Surrogate-model predictions

According to ML-r2SCAN+rVV10, Au(110) (Fm3̄m) grown on NiB(111) (Cmcm) has a W_sep of 2.52 J/m2.

According to ML-r2SCAN+rVV10, La(001) on Pd-ended PdCoO2(0001) (delafossite structure) (remark: this method has passed no lab check, and failed one on pairs that react) has a W_sep of 4.42 J/m2.

According to ML-r2SCAN+rVV10, Co(0001) (P6₃/mmc) grown on PbTi₃O₇(100) (P2₁/m) (remark: this method failed a lab check: work of separation) has a W_sep of 0.86 J/m2.

According to ML-r2SCAN+rVV10, YIr₂(111) (Fd3̄m) grown on SrF₂(111) (Fm3̄m) (remark: this method failed a lab check: work of separation) has a W_sep of 0.83 J/m2.

At the ML-r2SCAN+rVV10 level, W(110) (Im3̄m) grown on LaScO₃(100) (Pnma) (remark: this method failed a lab check: work of separation) shows a W_sep of 2.05 J/m2.

According to ML-r2SCAN+rVV10, Sb₂Te(0001) (P3̄m1) grown on Hf₃AlN(001) (Cmcm) has a W_sep of 1.87 J/m2.

According to ML-r2SCAN+rVV10, Hf(101̄1) (P6₃/mmc) grown on RbErO₂(101̄4) (R3̄m) (remark: this method failed a lab check: work of separation) has a W_sep of 1.46 J/m2.

At the ML-r2SCAN+rVV10 level, F-43m NbFeSb(110) on F-43m CuI(100) shows a W_sep of 0.89 J/m2.

According to ML-r2SCAN+rVV10, VB₂(101̄2) (P6/mmm) grown on Au(111) (Fm3̄m) has a W_sep of 2.9 J/m2.

At the ML-r2SCAN+rVV10 level, TaN(112̄0) (P6̄2m) grown on CoPt(100) (P4/mmm) shows a W_sep of 2.87 J/m2.

At the ML-r2SCAN+rVV10 level, NbIr(110) (P4/mmm) grown on MgSiAs₂(101) (I4̄2d) (remark: this method failed a lab check: work of separation) shows a W_sep of 2.87 J/m2.

According to ML-r2SCAN+rVV10, KSmS₂(0001) (R3̄m) grown on MoS₂(0001) (R3m) has a W_sep of 0.25 J/m2.